Q: What does ML-DFT-r2SCAN give for In5AcN6 in C2/m?
A: The density is 8.67 g/cm³.

Task: estimate the ML-DFT-r2SCAN result for Zr3Sn4P3 in Pnma.
Answer: Poisson ratio 0.261

Task: estimate the ML-r2SCAN+rVV10 with HSE06 band edges result for Fm-3m Ni(111) on a P-4m2 InGaAs2(100) [zincblende (110)] substrate (remark: this method failed a lab check).
Answer: hole barrier 0.66 eV

Task: estimate the ML-r2SCAN+U shifted to the HSE06 gap result for Cs2VF6 in Fm-3m.
Answer: Abbe number 56.6